Surrogate-model predictions

Q: What does ML-predicted r2SCAN+rVV10 give for Pm-3m ScPt(110) on C2/m In2Si2O7(010) (remark: this method failed a lab check: work of separation)?
A: The work of separation W_sep is 2.76 J m-2.

Q: What does ML-predicted r2SCAN+rVV10 give for CuZn(110) on Ca-ended CaTiO3(010) (orthorhombic perovskite structure) (remark: this method failed a lab check: a work of adhesion's change between two substrates)?
A: The work of separation W_sep is 0.86 J m-2.

Task: estimate the ML-predicted r2SCAN+rVV10 result for Gd₂BiO₂(001) [I4/mmm] on Au(100) [Fm-3m].
Answer: work of separation W_sep 2.73 J m-2

Q: What does ML-predicted r2SCAN+rVV10 give for F-43m BP(110) on Fm-3m KCl(110)?
A: The work of separation W_sep is 0.42 J m-2.

Q: What does ML-predicted r2SCAN+rVV10 give for RbHoS₂(0001) [R-3m] on Cs₂Se₃(110) [Cmc2₁]?
A: The work of separation W_sep is 0.38 J m-2.

Q: What does ML-predicted r2SCAN+rVV10 give for P4/mbm Nb3B2(111) on P63/mmc Os(0001)?
A: The work of separation W_sep is 5.52 J m-2.

Task: estimate the ML-predicted r2SCAN+rVV10 result for PrMg₂(111) [Fd-3m] on IrGe₄(0001) [P3₁21].
Answer: work of separation W_sep 3.2 J m-2

Q: What does ML-predicted r2SCAN+rVV10 give for Ru(10-10) [P6₃/mmc] on La₂BiO₂(103) [I4/mmm]?
A: The work of separation W_sep is 2.24 J m-2.